Crystal & Symmetry & Theory & Integrated intensity of the strongest infrared absorption band [km/mol] \\
\hline
monoclinic Co$_2$O$_7$STe & P2$_1$, #4 & ML-r²SCAN & 1100 \\
monoclinic Cl$_2$O$_2$W & Cc, #9 & ML-r²SCAN+rVV10 and r²SCAN & 2298 \\
rhombohedral F$_6$SbV & R$\bar{3}$, #148 & ML-r²SCAN+U and HSE06 & 1499 \\
rhombohedral BiGaO$_6$SrTi & R3, #146 & ML-r²SCAN+U and HSE06 & 2771 \\